Within ML-r2SCAN with HSE06 band edges, TaC on AlN(000-1) (remark: this method failed a lab check) is found to have a Schottky barrier to the conduction band of 2.83 eV.
EuSi2 on CdZnTe2(001) was studied in ML-r2SCAN with HSE06 band edges (remark: this method failed a lab check), where its Schottky barrier to the conduction band equals 0.34 eV.
ZrNi2Ga on AlGaN2(10-10) was studied in ML-r2SCAN with HSE06 band edges (remark: this method failed a lab check), where its Schottky barrier to the conduction band equals 1.76 eV.
AuGa on Si(110) was studied in ML-r2SCAN with HSE06 band edges (remark: this method failed a lab check), where its Schottky barrier to the conduction band equals 0.73 eV.
AuSb2 on SiGe(001) was studied in ML-r2SCAN with HSE06 band edges (remark: this method failed a lab check), where its Schottky barrier to the conduction band equals 0.74 eV.
Nb3Pt on AlGaN2(10-10) was studied in ML-r2SCAN with HSE06 band edges (remark: this method failed a lab check), where its Schottky barrier to the conduction band equals 1.76 eV.
Within ML-r2SCAN with HSE06 band edges, YPt2 on c-BN(001) (remark: this method failed a lab check) is found to have a Schottky barrier to the conduction band of 3.89 eV.
Ta5As4 on GaN(10-10) was studied in ML-r2SCAN with HSE06 band edges (remark: this method failed a lab check), where its Schottky barrier to the conduction band equals 0.84 eV.
WNi4 on Si(001) was studied in ML-r2SCAN with HSE06 band edges (remark: this method failed a lab check), where its Schottky barrier to the conduction band equals 0.55 eV.
Within ML-r2SCAN with HSE06 band edges, YSn3 on O-terminated diamond(111) (remark: this method failed a lab check) is found to have a Schottky barrier to the conduction band of 4.47 eV.
Within ML-r2SCAN with HSE06 band edges, HfH2 on 3C-SiC(110) (remark: this method failed a lab check) is found to have a Schottky barrier to the conduction band of 0.62 eV.
Within ML-r2SCAN with HSE06 band edges, TiB on AlGaN2(0001) (remark: this method failed a lab check) is found to have a Schottky barrier to the conduction band of 1.14 eV.
Ni2B on Si(111) was studied in ML-r2SCAN with HSE06 band edges (remark: this method failed a lab check), where its Schottky barrier to the conduction band equals 0.57 eV.
YAu on 4H-SiC(000-1) was studied in ML-r2SCAN with HSE06 band edges (remark: this method failed a lab check), where its Schottky barrier to the conduction band equals 1.79 eV.
Within ML-r2SCAN with HSE06 band edges, Ni3B on Si(111), with segregated As (remark: this method failed a lab check) is found to have a Schottky barrier to the conduction band of 0.44 eV.
Within ML-r2SCAN with HSE06 band edges, LaRh2 on 3C-SiC(001) (remark: this method failed a lab check) is found to have a Schottky barrier to the conduction band of 0.70 eV.
Re3B on Si(111), with segregated Ge was studied in ML-r2SCAN with HSE06 band edges (remark: this method failed a lab check), where its Schottky barrier to the conduction band equals 0.53 eV.
Within ML-r2SCAN with HSE06 band edges, Ta5As4 on ZnO(000-1) (remark: this method failed a lab check) is found to have a Schottky barrier to the conduction band of 0.20 eV.
YTe on F-terminated diamond(001) was studied in ML-r2SCAN with HSE06 band edges (remark: this method failed a lab check), where its Schottky barrier to the conduction band equals 0.45 eV.
PtSi on GaN(000-1) was studied in ML-r2SCAN with HSE06 band edges (remark: this method failed a lab check), where its Schottky barrier to the conduction band equals 0.70 eV.
Within ML-r2SCAN with HSE06 band edges, TiCu2Al on 4H-SiC(0001) (remark: this method failed a lab check) is found to have a Schottky barrier to the conduction band of 1.24 eV.
Within ML-r2SCAN with HSE06 band edges, WC on AlGaAs2(110) (remark: this method failed a lab check) is found to have a Schottky barrier to the conduction band of 0.69 eV.
Yb on 3C-SiC(110) was studied in ML-r2SCAN with HSE06 band edges (remark: this method failed a lab check), where its Schottky barrier to the conduction band equals 0.70 eV.
Within ML-r2SCAN with HSE06 band edges, Ta3B4 on 3C-SiC(001) (remark: this method failed a lab check) is found to have a Schottky barrier to the conduction band of 0.62 eV.
NiGa on Ge(110) was studied in ML-r2SCAN with HSE06 band edges (remark: this method failed a lab check), where its Schottky barrier to the conduction band equals 0.55 eV.
Within ML-r2SCAN with HSE06 band edges, SrSi on Ga2AsP(110) (remark: this method failed a lab check) is found to have a Schottky barrier to the conduction band of 0.96 eV.
Within ML-r2SCAN with HSE06 band edges, Ti3Sb on GaN(0001) (remark: this method failed a lab check) is found to have a Schottky barrier to the conduction band of 0.39 eV.
HfOs on Si(001), with segregated Pt was studied in ML-r2SCAN with HSE06 band edges (remark: this method failed a lab check), where its Schottky barrier to the conduction band equals 0.45 eV.
TiCu2Al on CdTe(110) was studied in ML-r2SCAN with HSE06 band edges (remark: this method failed a lab check), where its Schottky barrier to the conduction band equals 0.00 eV.
CuAl2 on CdSe(0001) was studied in ML-r2SCAN with HSE06 band edges (remark: this method failed a lab check), where its Schottky barrier to the conduction band equals -0.39 eV.
Within ML-r2SCAN with HSE06 band edges, VZn3 on Si(110) (remark: this method failed a lab check) is found to have a Schottky barrier to the conduction band of 0.47 eV.
Within ML-r2SCAN with HSE06 band edges, TaRh3 on GaN(10-10) (remark: this method failed a lab check) is found to have a Schottky barrier to the conduction band of 1.11 eV.